Calculated results with some random noise added

[approximate r2SCAN] BAs [F-43m], -1 state of Br_int, zinc-blende: kinetic barrier to long-range diffusion (in all three dimensions) = 0.61 eV
[approximate r2SCAN] SiC [F-43m], migration of interstitial Mn, 3C, charge +2, unpaired electrons: 5: migration barrier (in all three dimensions) = 3.12 eV
[approximate r2SCAN] Y3Al5O12, interstitially diffusing Ti [+2], garnet, unpaired electrons: 2: migration energy (in all three dimensions) = 0.68 eV
[approximate HSE06] WS2 [P63/mmc], interstitial Li diffusion, bulk 2H, charge +1: migration energy (within the (0 0 1) plane) = 0.84 eV
[approximate r2SCAN] ZnTe, diffusing Hf interstitials with charge +1, zinc-blende, unpaired electrons: 3 (remark: The search reached its limit of time before it had tried every likely hop, so a lower path is likelier than usual; If the spin changes on the way, to 1 unpaired electrons, the barrier in r2SCAN could be as low as 0.99 eV): migration enthalpy (in all three dimensions) = 1.58 eV
[approximate r2SCAN] Co [P63/mmc], interstitial C, hcp: activation energy for migration (within the (0 0 1) plane) = 1.69 eV